tetragonal Zr$_{7}$Ta$_{2}$N$_{9}$ [P4mm, tetragonal], V$_{Zr}^{0}$, in the zirconium-rich limit by ML-r2SCAN meta-GGA -> change of net moment 0.00 μB